None of the values below was calculated or measured; each is a machine-learned estimate of what the named method would yield. Some random noise has been added.

Within the surrogate HSE06 approximation, the neutral-state binding energy for silicon containing substitutional Re and a single Re atom replacing Si as nearest neighbours takes the value about 1.6 eV.
The predicted neutral-interstitial binding energy for an interstitial Pd atom added to the vacancy-dopant cluster AlV in silicon, using surrogate HSE06, is about 3.2 eV.
For the vacancy-centred Se3SbV cluster in Ge (Fd-3m), we find the surrogate HSE06 total binding energy (fully separated minus clustered, neutral charge states throughout) to be 8.1 eV.
Within the surrogate HSE06 approximation, the sequential binding energy (energy with which the preformed neutral cluster holds one further neutral interstitial) for a vacancy with one As on neighbouring lattice sites in germanium with vanadium at an interstitial site attached takes the value about 3.54 eV.
Going by surrogate HSE06, the neutral-pair binding energy for the Y-on-Ge substitution and a single Nb interstitial on neighbouring sites in SiGe, ordered as zinc blende (the real alloy is random) should be 2.0 eV.
System: Ba at a site normally held by Ge adjacent to Ag substituting for Ge in SiGe (remark: all defects neutral); functional: surrogate HSE06; pair binding energy: 0.8 eV.
Within the surrogate HSE06 approximation, the trap binding energy (last interstitial only, all species neutral, positive if trapped) for the complex formed when one Ag atom in an interstitial position joins a vacancy whose nearest neighbours include two Te in Ge takes the value about 2.85 eV.
Surrogate HSE06 predicts the pair binding energy (energy of the isolated neutral defects minus that of the neutral pair) for the Ti_i defect adjacent to a single Cu interstitial in silicon to be about 0.72 eV.
System: substitutional Fe on the Si site with interstitial Ag as its nearest neighbour in Si (Fd-3m) (remark: all defects neutral); functional: surrogate HSE06; defect-pair binding energy: 2.9 eV.
Checked the surrogate HSE06 pair dissociation energy (energy needed to split the neutral pair into isolated neutral defects) for Fe substituting for Si and an extra Co atom between lattice sites in adjacent positions in the SiGe, ordered as zinc blende (the real alloy is random) lattice and got 1.7 eV.
For the nearest-neighbour pair of Hf at a site normally held by Si and the vanadium interstitial in SiGe, ordered as zinc blende (the real alloy is random), the binding energy (drop in energy from two distant neutral defects to one neutral pair) at the surrogate HSE06 level of theory is 1.19 eV.
Evaluating the pair binding energy (neutral charge states, negative if unbound) for the nearest-neighbour configuration of one Cd atom in place of a host Ge atom and the Cr interstitial in SiGe, ordered as zinc blende (the real alloy is random) with surrogate HSE06 gives 2.03 eV.
The neutral-pair binding energy (positive when the pair is more stable than its separate neutral parts) for the 1NN complex of the Nb-on-Ge substitution with the Ru interstitial in SiGe, ordered as zinc blende (the real alloy is random), according to surrogate HSE06, is 1.87 eV.
For a system consisting of Hf on the Si sublattice next to substitutional Cr in Si (remark: all defects neutral), the surrogate HSE06 pairwise binding energy is 2.0 eV.
